# Neural-network predictions for possibly hypothetical materials (not simulated directly)

Ir10H10KNO3 (space group P2) by ML-r2SCAN+rVV10 -> elastic constant (C33) 160 GPa
Na3VSe4 (space group Cmm2) by ML-r2SCAN+rVV10 -> elastic constant (C33) 29 GPa
La3H11 (space group Immm) by ML-r2SCAN -> elastic constant (C33) 127 GPa
Sr2AuIn6 (space group P-3m1) by ML-r2SCAN -> elastic constant (C33) 70 GPa